1. O4RbY in P4/nbm: ML-r²SCAN+rVV10 shifted to the HSE06 gap refractive index at 589 nm (along c) 1.73